Estimates, from a fitted model

ML-estimated shear modulus G [GPa]
BaSiH6: 20.0
MnTl (Pm-3m, No. 221): 25.5
Bi<sub>2</sub>Pr: 22.5
Ba<sub>2</sub>Hf<sub>7</sub>O<sub>16</sub>: 89
BaGd<sub>2</sub>Al<sub>2</sub>O<sub>7</sub> (I4/mmm, No. 139): 100
TiFe2O2: 69
Ta<sub>0.1</sub>Zr<sub>0.9</sub>C<sub>0.94</sub>: 175
Ga0.1Al0.9P: 48.2
W<sub>2</sub>CoC: 134
Co<sub>2</sub>SnNi<sub>2</sub> (P4/mbm, No. 127): 66
SnO<sub>0.2</sub>C<sub>0.8</sub>: 59
ZrNb<sub>4</sub>CS<sub>4</sub>: 62
Ta<sub>0.92</sub>Nb<sub>0.08</sub>B<sub>2</sub> (P6/mmm, No. 191): 225
barium hexafluoropalladate (R-3, No. 148): 20.9
Mn<sub>0.97</sub>Te<sub>0.03</sub>: 68
Y<sub>3</sub>CeP<sub>9</sub>O<sub>29</sub>: 31.7
zirconium tetrabromide: 6.2
AlSbMo: 88
LiAl<sub>0.25</sub>In<sub>0.75</sub>: 22.1
Ba<sub>0.42</sub>Ni<sub>4</sub>Sb<sub>11.5</sub>Sn<sub>0.5</sub>: 43.1
MnPdAu<sub>2</sub>: 38.0
Na4P24: 14.0
Cs<sub>3</sub>P<sub>20</sub>: 10.2
CrCo: 107